These calculated values have been blurred a little, so none is exact.

Here the valence band offset ΔE$_v$ (positive if lower in Hg$_{0.4375}$Zn$_{0.5625}$Se) for Hg0.5625Zn0.4375Se/Hg0.4375Zn0.5625Se on InP(001) is given by approximate HSE06 with spin–orbit coupling as 0.1 eV.
In this work, the charge-state transition level (-/2-) referenced to the VBM for a boron–boron defect pair (B$_{Si}$–B$_{C}$) in beta-SiC at the approximate HSE level is 1.6 eV.
In the case of a titanium–hafnium defect pair (Ti$_{Al}$–Hf$_{Al}$) in wurtzite AlN, the charge-state transition level (+/0) referenced to the VBM from approximate HSE is 3.83 eV.
The approximate r2SCAN+rVV10 with HSE06 band edges data give the valence band offset ΔE$_v$ (positive if lower in PbI$_2$) for a bilayer with PbI$_2$ on top of WSi$_2$N$_4$ (remark: this method failed a lab check: barrier for holes) as 1.27 eV.
The approximate r²SCAN migration energy barrier along the [1 1 1] direction for ruthenium hopping between interstitial positions in cubic Al5 O12 Y3 (Ia$\bar{3}$d, cubic, garnet, q=+1, unpaired electrons: 1) is 0.7 eV.
The solute–vacancy binding energy E$_b$ (E$_b$ > 0 for attraction) obtained with approximate r²SCAN for V$_{Ni}$-mediated Re$_{Ni}$ diffusion in cubic Ni (Fm$\bar{3}$m, cubic, fcc) is about 0.16 eV.
Within approximate r2SCAN+rVV10 with HSE06 band edges, the conduction band offset ΔE$_c$ (positive if lower in CsAu) for FeAs$_2$(101) [Pnnm]/CsAu(100) [Pm$\bar{3}$m] comes to about 0.78 eV.
Result for monolayer MoSSe (S side down) on Cd(10-10) (remark: this method failed a lab check: a barrier's change between two contacts, against spectra), approximate r2SCAN+rVV10 with HSE06 band edges level, E$_c$ − E$_F$ at the interface: 0.3 eV.
Going by approximate HSE, the association energy for neutral defects (positive if bound) for a vacancy–vacancy defect pair (V$_{O}$–V$_{O}$) in α-quartz GeO$_2$ should be about 0.0 eV.
[approximate HSE] The association energy for neutral defects (positive if bound) for a silicon–chlorine defect pair (Si$_{Zr}$–Cl$_{O}$) in m-ZrO$_2$ is 1.70 eV.
The E$_c$ − E$_F$ at the interface for the Hf$_2$Cu/ZnO(000$\bar{1}$) metal-semiconductor junction (remark: this method failed its lab check), according to approximate r2SCAN with HSE06 band edges, is -0.20 eV.
Here the migration energy barrier along the [2 1 1] direction for platinum hopping between interstitial positions in rhombohedral Li1 O3 Ta1 (R3c, rhombohedral, rhombohedral, q=0) is given by approximate r²SCAN as about 0.9 eV.
Using approximate HSE, we find that the charge-state transition level (2+/0) referenced to the VBM for an aluminum–aluminum defect pair (Al$_{Hf}$–Al$_{Hf}$) in m-HfO$_2$ (remark: the host may rearrange around Al_Hf–Al_Hf(+2); a lower state of Al_Hf–Al_Hf(+2) may be missing) is about 0.94 eV.
Note on CaAl2 on InGaP2(001) (remark: this method failed its lab check): E$_F$ − E$_v$ at the interface with approximate r2SCAN with HSE06 band edges is about 1.4 eV.
Our approximate HSE estimate of the association energy for neutral defects (positive if bound) for a sulfur–cadmium defect pair (S$_{P}$–Cd$_{In}$) in cubic InP (F$\bar{4}$3m, cubic) is about 1.82 eV.
When Pt migration by the interstitial mechanism in TiO2 (P42/mnm, rutile, charge +2) is treated with approximate r²SCAN, the migration energy barrier along the [0 0 1] direction is 0.62 eV.
The approximate HSE06 with spin–orbit coupling functional places the valence band offset ΔE$_v$ (positive if lower in Al$_{0.5625}$Ga$_{0.4375}$As$_{0.125}$P$_{0.875}$) for the interface of AlP$_{0.8125}$As$_{0.1875}$ with Al$_{0.5625}$Ga$_{0.4375}$As$_{0.125}$P$_{0.875}$, pseudomorphic on GaP(001) at about -0.16 eV.
